# Approximate values from a learned model for known or invented materials

* Ag5WO4N (Cmc2_1, orthorhombic), (110) facet: ML-r²SCAN surface energy per unit area 0.47 J m⁻²
* Cd2Zn2TeSe3 (C2, monoclinic): ML-GW (G0W0@r2SCAN) predicted energy band gap 1.99 eV
* Y2Ni2Sn (Immm, orthorhombic): ML-r²SCAN bulk resistivity at room temperature 36.7 μΩ-cm
* Rb2Pd3Te4 (P6222): ML-r²SCAN direction-averaged phonon thermal conductivity of the isotopically pure crystal at 300 K from the Boltzmann transport equation with r2SCAN 0.43 W/m·K
* GeNbO (C2, monoclinic): ML-r²SCAN predicted energy band gap 0.00 eV
* film of BeCu on GaN(10-10): ML-r2SCAN with HSE06 band edges (remark: this method failed a lab check) n-type Schottky barrier height 0.97 eV
* RbAl3SiSb2 (C2/c): ML-HSE06 formation energy from the elements -0.21 eV atom⁻¹
* film of HfB2 on diamond(111): ML-r2SCAN with HSE06 band edges (remark: this method failed a lab check) n-type Schottky barrier height 4.35 eV
* CaScAsF2 (P63mc), (11-20) surface: ML-r²SCAN valence band maximum below the vacuum level 4.12 eV
* amorphous La2Si2O7 on monolayer MoSe2: ML-r2SCAN with hybrid band edges (remark: a learned potential made the glass; this method failed a lab check) electron barrier height 2.94 eV
* sodium cyanate (R3m, rhombohedral): ML-r²SCAN static ε_r 4.04
* Mg3TeSe2 (Cc, monoclinic), C_Se defect: ML-HSE06 (remark: further charges may be stable) ε(0/-1) − E_v 1.15 eV
* a-Y0.62Ta0.38O1.88: ML-r2SCAN+rVV10 (remark: a learned potential made the glass) energy of formation -3.57 eV atom⁻¹
* amorphous Ge16Te61S23: ML-r²SCAN (remark: a learned potential made the glass) ε(0) 21.9
* Ni(111) on LaScO3(010) (orthorhombic perovskite structure): ML-r2SCAN+rVV10 with HSE06 band edges n-type Schottky barrier height 3.24 eV
* Cu(001) on PbF2(111) (fluorite structure): ML-r2SCAN+rVV10 with HSE06 band edges n-type Schottky barrier height 2.16 eV
* CsLiPb2F6 (Amm2, orthorhombic): ML-r²SCAN CBM effective mass 0.76 m_0
* Ca5Ba3O8 (R-3m, rhombohedral): ML-r2SCAN+rVV10 bulk modulus 99 GPa
* TlGa3As4 (I-42m), neutral Tl vacancy, Tl-rich: ML-r²SCAN formation energy 2.24 eV
* Sm2MgPtO6 (P2_1/c, monoclinic): ML-r²SCAN bulk modulus 173 GPa
* Be2TiMo4N8 (P2/c, monoclinic), temperature: 300: ML-r²SCAN direction-averaged phonon thermal conductivity of the isotopically pure crystal at 300 K from the Boltzmann transport equation with r2SCAN 20.3 W/m·K
* Ti12Zr10.3Si6.5Al5.5O65.8 glass: ML-r2SCAN+rVV10 (remark: a learned potential made the glass) volumetric mass density 3.97 g cm⁻³
* SiO2/HfO2 (amorphous, oxide dipole layer with W/Li = 75/25): ML-r²SCAN (remark: a learned potential made the glass; this method failed a lab check; the HfO2 is largely crystalline) V_th shift -0.494 V
* Rb3NbO4 (P2/c, monoclinic), (10-1) facet: ML-r²SCAN valence band maximum below the vacuum level 3.40 eV
* amorphous Si57Pr43 oxynitride with 24% N: ML-r²SCAN (remark: a learned potential made the glass) ΔE_f -2.78 eV atom⁻¹
* FeCoAlB glass (atomic ratio Fe:Co:Al:B = 37:31:16:16): ML-r²SCAN (remark: a learned potential made the glass) volumetric mass density 6.90 g cm⁻³
* Fe3Pd13 (Amm2, orthorhombic): ML-r²SCAN plasma frequency ω_p 4.85 eV
* GeSi6Se12S2 (I-4), Se on Si's site: ML-r2SCAN with HSE06 band edges (remark: further charges may be stable) ε(0/-1) − E_v 1.93 eV
* RhTa7O19 (P-6c2, hexagonal), Rh and Ta on each other's sites, charge: 0: ML-r²SCAN defect formation energy E_form of a closely spaced antisite pair 0.80 eV
* SiSbSeS glass (atomic ratio Si:Sb:Se:S = 10:16:44:30): ML-r2SCAN+D3 (remark: a learned potential made the glass) ΔE_f -0.21 eV atom⁻¹
* Hf25.7P4.9Al2.3O67.1 glass: ML-r2SCAN+rVV10 (remark: a learned potential made the glass) volumetric mass density 7.85 g cm⁻³
* K2LaCeBiTe4O18 (P-1, triclinic): ML-HSE06 predicted energy band gap 2.94 eV